ML estimates (not simulated directly):

- Sr3MoO4(SO4)2 (I41/amd), (103) face: ML-r2SCAN meta-GGA VBM depth below vacuum 6.67 eV
- Co3(PO4)2·8H2O (C2/m), (10-1) face: ML-r²SCAN+U VBM depth below vacuum 5.37 eV
- InAs0.5625P0.4375/CdS0.625Te0.375 on GaSb(110): ML-HSE06 + SOC (remark: this method failed a lab check) barrier height for electrons going from InAs0.5625P0.4375 to CdS0.625Te0.375 0.38 eV
- LaAl2Ge2 (P-3m1), (01-11) face: ML-r2SCAN meta-GGA surface energy per unit area 0.69 J/m²
- GaHf2TaO8 (I-42m): ML-r2SCAN meta-GGA (remark: without LO-TO splitting) highest optical phonon frequency at Γ 783 cm⁻¹
- tellurium in copper at 400 K: ML-r2SCAN meta-GGA grain-boundary segregation free energy ΔG_seg -0.97 eV
- V12CoSi3 (Pmmm), (121) surface: ML-r2SCAN meta-GGA workfunction 4.06 eV
- aluminium orthoborate (P-3m1), (11-20) face, from the bulk band edges: ML-HSE06 hybrid DFT VBM depth below vacuum 9.08 eV
- ZrCr2 on Cd2SeTe(001): ML-r2SCAN meta-GGA interfacial energy 0.02 J/m²
- amorphous gallium-arsenic-antimony-tellurium (12 at.% Ga, 4 at.% As, 16 at.% Sb and 68 at.% Te): an ML model of a learned potential density 5.71 g/cc
- amorphous silicon-arsenic-tellurium-selenium (5 at.% Si, 31 at.% As, 51 at.% Te and 13 at.% Se): ML-r²SCAN+D3 (remark: a learned potential made the glass) estimated band gap Eg excluding band-tail states 1.14 eV
- HfMn3Cr2Co6 (I-4m2): ML-r2SCAN meta-GGA intrinsic resistivity at 300 K 48 μΩ-cm